Approximate values: calculated results with some random noise added.

Density functional theory with approximate HSE06 puts the E_bind (neutral defects, energy released on pairing) for the gallium–zinc complex (Ga_{Si}–Zn_{Si}) in diamond cubic Si at about 1.2 eV.
We consider the aluminum–vacancy complex (Al_{La}–V_{La}) in hexagonal La2O3 (remark: the host may rearrange around Al_La–v_La(0); Al_La–v_La can rearrange into a lower defect; the host may rearrange around v_La(0)), for which the approximate HSE06 E_bind (neutral defects, energy released on pairing) is about 0.2 eV.
Applied to Mg on B's site next to a vacancy of B in h-BN (P63/mmc) (remark: Mg_B–v_B(0) can rearrange into a lower defect; Mg_B–v_B(0) has rearranged away from the named sites; Mg_B–v_B can rearrange into a lower defect; v_B can rearrange into a lower defect), approximate HSE06 gives the E_bind (neutral defects, energy released on pairing) as about 4.0 eV.
According to approximate HSE06, the E_bind (neutral defects, energy released on pairing) for C on Si's site next to interstitial O in β-Si3N4 (P63/m) (remark: C_Si–O_i(0) can rearrange into a lower defect; C_Si–O_i can rearrange into a lower defect) equals 1.6 eV.
At the approximate HSE06 level, the E_bind (neutral defects, energy released on pairing) for the hafnium–magnesium complex (Hf_{Al}–Mg_{Al}) in rhombohedral perovskite LaAlO3 is 4.76 eV.
The E_bind (neutral defects, energy released on pairing) obtained with approximate HSE06 for the magnesium–fluorine complex (Mg_{Hf}–F_{i}) in m-HfO2 (remark: Mg_Hf–F_i(-1) can rearrange into a lower defect; Mg_Hf–F_i can rearrange into a lower defect; the host may rearrange around F_i(0); F_i can rearrange into a lower defect) is 0.1 eV.
For the aluminum–magnesium complex (Al_{C}–Mg_{C}) in diamond (C), the E_bind (neutral defects, energy released on pairing) at the approximate HSE06 level of theory is about 4.5 eV.
Q: What is the approximate HSE06 E_bind (neutral defects, energy released on pairing) for Ge on La's site next to a vacancy of O in hexagonal La2O3 (P-3m1)? A: about 2.33 eV.
Within approximate HSE06, the E_bind (neutral defects, energy released on pairing) for the zinc–zinc complex (Zn_{In}–Zn_{In}) in bixbyite In2O3 comes to 1.6 eV.
In approximate HSE06, the E_bind (neutral defects, energy released on pairing) associated with C on O's site next to interstitial H in HfZrO4 (Pc, an ordered alloy) is about 3.71 eV.
Approximate HSE06 E_bind (neutral defects, energy released on pairing) for the boron–antimony complex (B_{Ge}–Sb_{Si}) in zincblende Si0.5Ge0.5 (ordered alloy): 1.94 eV.
Turning to the aluminum–vacancy complex (Al_{Ga}–V_{Ga}) in InGaZnO4 (No. 10, ordered alloy) (remark: the host may rearrange around Al_Ga–v_Ga(0); Al_Ga–v_Ga can rearrange into a lower defect; the host may rearrange around v_Ga(0); v_Ga can rearrange into a lower defect), the approximate HSE06 E_bind (neutral defects, energy released on pairing) amounts to about 0.4 eV.
Evaluating the E_bind (neutral defects, energy released on pairing) for the carbon–copper complex (C_{As}–Cu_{Ga}) in cubic GaAs (remark: C_As–Cu_Ga(0) may not be converged) with approximate HSE06 gives about -0.22 eV.
Applied to the copper–nitrogen complex (Cu_{Zn}–N_{O}) in wurtzite ZnO, approximate HSE06 gives the E_bind (neutral defects, energy released on pairing) as 0.2 eV.
For the hafnium–zirconium complex (Hf_{Si}–Zr_{Si}) in alpha-quartz SiO2 (No. 154), the E_bind (neutral defects, energy released on pairing) expected from approximate HSE06 is -0.58 eV.
The value we adopt for the approximate HSE06 E_bind (neutral defects, energy released on pairing) of C on S's site next to Re on W's site in 2H-WS2 (P63/mmc) (remark: the donor level of Re_W is probably too deep) is about 1.40 eV.
Within the approximate HSE06 approximation, the E_bind (neutral defects, energy released on pairing) for the aluminum–lanthanum complex (Al_{Zr}–La_{Zr}) in ordered Hf0.5Zr0.5O2 (No. 7, ordered alloy) (remark: the host may rearrange around Al_Zr–La_Zr(0)) takes the value about 1.6 eV.
According to approximate HSE06, the E_bind (neutral defects, energy released on pairing) for the aluminum–indium complex (Al_{Ga}–In_{Ga}) in monoclinic Ga2O3 equals 0.2 eV.
